Machine-learning estimates (not calculations)

Compound  Space group  Theory  Hole effective mass mp* [mₑ]
RbLa5S8  C2/m  ML-r²SCAN  2.5
Al18K3O36SbSr2  P3m1  ML-r²SCAN  9